{"formula": "P", "sg": "R-3m", "case": "dilute Pt solute", "xc": "ML-r²SCAN+rVV10", "solution energy referenced to the solute's elemental chemical potential [eV]": 0.1}